Machine-learning estimates, not calculations

4H-SiC, first-neighbour pair formed by one Sc atom in place of a host Si atom and the Pt_Si substitutional defect | estimated HSE06 | pair binding energy (Pt_Si(0) + Sc_Si(0) → Pt_Si–Sc_Si(0)): 0.57 eV